Surrogate-model predictions

Within ML-predicted HSE06, interstitial F next to interstitial N in monoclinic HfO2 (P21/c) (remark: shallow levels aren't counted) is found to have a (+1/0) thermodynamic transition level above the valence band edge of 2.24 eV.